Estimates, from a fitted model

# ML-estimated band gap energy [electron volts]; ML-estimated mean atomic volume [Å³/atom]; ML-estimated static dielectric constant; ML-estimated bulk modulus [gigapascals]; ML-estimated thermal conductivity [W/(m K)]
Cu6S5BrAs: 1.50, 17.98, 10.9, 67, 0.90
Ge0.17TePb0.83: 0.29, 32.2, 344, 39.3, 1.23
AuS0.08Se0.92Br: 1.66, 27.4, 10.3, 19.4, 0.58
Ba0.03Sr0.97O: 5.58, 17.24, 14.9, 91, 5.7
Sn0.98Cd0.02S2: 2.20, 22.8, 13.3, 29.8, 3.89
SnPbS2.4O0.6: 1.31, 22.0, 47.2, 47.7, 0.96
Ge0.84SeSn0.16: 1.04, 24.0, 32.1, 33.9, 0.76
Mg1.8Be0.2SbN3: 2.76, 13.10, 9.7, 120, 10.3
ScVO3: 1.60, 10.48, 16.4, 189, 7.0
CsNa2AuO2: 2.29, 20.3, 9.2, 33.2, 0.88
SnCrSb0.9As0.1O6: 2.72, 11.06, 12.4, 196, 9.9
LiSnAs: 0.55, 22.4, 20.7, 36.6, 2.66
KY(RuO3)2 (Pnma): 0.39, 12.02, 21.3, 168, 3.69
KTbSnS4: 2.48, 27.0, 11.0, 27.6, 1.30
SbSBr0.9Cl0.1: 2.15, 26.4, 54, 22.3, 0.92
LiAl0.92In0.08Se2: 3.84, 23.1, 7.3, 41.6, 3.44
Ca2Hf0.55Ti1.45O6: 3.46, 11.64, 148, 165, 2.45
ZnBa5O6: 3.95, 18.93, 23.6, 81, 1.05
CsMnS3: 1.74, 27.8, 8.9, 19.4, 1.08
Sb0.6Bi0.4SeI: 1.45, 31.6, 49.5, 22.5, 0.63
Na3WCl0.99O4F0.01: 5.03, 16.79, 6.0, 36.0, 1.80
Mg0.02Zn0.98Lu2Se4 (Fd-3m): 1.84, 25.5, 12.8, 66, 2.10
AlBaMg2N3: 2.96, 14.05, 16.7, 104, 2.81
Li6Mn2Zn3Si3Se14: 2.89, 22.4, 9.1, 44.3, 1.68
CsNdSO: 3.67, 25.2, 13.6, 55, 1.49
EuErAgS3: 2.02, 22.7, 14.3, 59, 1.17
Ag2MnSn0.85Si0.15S4: 1.96, 23.1, 9.2, 54, 0.66
La6Se3.4S0.6N3I: 2.20, 25.5, 18.1, 59, 1.63
CsTaS2O9: 4.44, 15.82, 11.3, 24.2, 2.14
BrN: 3.26, 28.0, 4.48, 7.5, 2.03
Ag2TiGe3O9: 2.99, 12.62, 16.3, 107, 1.43
Na0.15Rb0.85Ag3S2: 1.32, 22.9, 12.5, 39.1, 0.317